Estimates, from a fitted model

# ML-estimated formation enthalpy [eV/atom]; ML-estimated bulk modulus B [GPa]; ML-estimated Debye θ [K]; ML-estimated melting point [K]; ML-estimated elastic modulus [GPa]
Y₇O₁₂ is -3.87 152 488 2751 176
CsIBr₂ is -1.17 8.8 103 566 12.5
Lu₂Te₃ is -1.47 39.4 184 1809 58
LuFO is -4.18 147 380 2412 195
Fe2Se3 is -0.35 34.4 214 1050 46.9
MnF₄ is -2.33 19.3 315 527 42.2
SiPtAg₂O₄ is -1.32 107 242 1223 65
In4FeO7 is -1.83 176 417 1908 161
CrIO is -1.49 30.2 240 1373 57
TaH₅ is 0.09 57 357 499 77
Fe₂(MoO₄)₃(H₂O)₉ is -1.32 35.0 353 630 42.7
P₂C₂O₄ is -1.15 10.3 238 409 17.3
Ge₃W₅ is 0.03 261 370 2096 284
K₂RuO₃ is -1.53 50 293 1157 55
Ta2W5 is -0.09 277 347 3295 341
K₅NBr₂ is -0.99 15.7 177 798 19.9
ErBrO is -3.28 44.9 230 1697 67
RhBr₃ is -0.59 23.5 164 730 35.1
Tl₃GaS₂ is -0.42 25.4 132 779 28.4
KReS4 is -0.67 16.5 170 865 21.4
PrAgF4 is -3.25 77 282 1129 69
Rb₂Ta₃Ag₃C₂O₁₃ is -2.06 80 288 1268 95
Co₃Au₅ is 0.09 170 226 1313 130
CdSi is 0.09 65 266 770 72